formula & symmetry & system & method & remark & (0/−) acceptor level above the valence band [eV] \\
\hline
Al$_{2}$Ge$_{2}$S$_{7}$ & Pmn2$_{1}$ & Be at the Al position & ML-HSE & further charges may be stable & 0.88 \\
Ag$_{2}$CaO$_{4}$ & I4$_{1}$/a & O vacancy & ML-DD-RSH-CAM & further charges may be stable & 2.33 \\